Neural-network predictions for possibly hypothetical materials (not calculations)

ML-r²SCAN+rVV10 with HSE06 band edges run on Fddd Sc2S3(001) on Pm-3m SrZrO3(100), fit 4 finished: valence-band offset (Sc2S3 minus SrZrO3) = 1.58 eV
ML-r²SCAN+rVV10 run on Si45C47O8 glass (at.%, 2.719 g/cc) (remark: a learned potential made the glass) finished: formation energy per atom = -0.11 eV/atom